Machine-learning estimates, not calculations

crystal & symmetry & case & functional & remark & result \\
\hline
rhombohedral yttrium oxyfluoride & - & Zr$_{\mathrm{i}}$ migration, q = +4 & estimated r²SCAN & - & migration barrier 2.14 eV \\
beta-silicon nitride & - & defect pair of a nitrogen-site vacancy and iron at the silicon position (V$_{\mathrm{N}}$–Fe$_{\mathrm{Si}}$) & surrogate HSE & shallow levels aren't counted & (-2/-3) level relative to the valence band maximum 4.66 eV \\
4H-silicon carbide & - & defect pair of an interstitial hydrogen atom and nitrogen at the silicon position (H$_{\mathrm{i}}$–N$_{\mathrm{Si}}$) & ML-HSE & shallow levels aren't counted & (0/-1) level's depth below the conduction band minimum 0.21 eV \\
zirconium orthosilicate (ZrSiO$_4$) & I4$_1$/amd, no. 141 & defect pair of an interstitial nitrogen atom and beryllium at the zirconium position (N$_{\mathrm{i}}$–Be$_{\mathrm{Zr}}$) & ML-HSE & - & pair binding energy for Be$_{\mathrm{Zr}}^{-2}$ + N$_{\mathrm{i}}^{0}$ -> (Be$_{\mathrm{Zr}}$-N$_{\mathrm{i}}$)$^{-2}$ (positive = bound) 1.07 eV \\
TiSi2 & Fddd & Be migration by the vacancy mechanism, C54, on Si's site, paired with a vacancy of Si & estimated r²SCAN & - & migration barrier 0.87 eV \\
gallium(III) nitride (GaN) & - & defect pair of interstitial nitrogen and beryllium at the gallium position (N$_{\mathrm{i}}$–Be$_{\mathrm{Ga}}$) & ML-HSE & - & pair binding energy for Fermi energy at the valence band edge (positive = bound) 2.73 eV \\
magnesia (MgO) & - & defect pair of sulfur at the oxygen position and sulfur at the oxygen position (S$_{\mathrm{O}}$–S$_{\mathrm{O}}$) & ML-predicted HSE & - & pair binding energy for Fermi energy at the conduction band edge (positive = bound) 0.07 eV \\
α-quartz silicon dioxide & - & Y$_{\mathrm{i}}$ migration, q = +1 & ML-r²SCAN & - & migration barrier 0.34 eV \\